# Estimates from a network trained on simulations

## Ga2 Li1 Mg2 Na1 O10 Zn4 (space group P2$_1$)
ML-DFT (r2SCAN) results
estimated band gap: 2.47 eV

## VS$_2$/ML Bi$_2$Se$_3$
ML-r2SCAN+rVV10 results
unrelaxed work of separation: 0.27 J/m²

## Ge16 La17 Rh6 Ru25 (space group I-43m), neutral La vacancy, La-rich
ML-DFT (r2SCAN) results
formation energy: 3.25 eV

## Al1 Ca1 O2 (space group I4$_1$/a)
ML-HSE06, on the structure from r2SCAN+U results
electronic permittivity: 4.01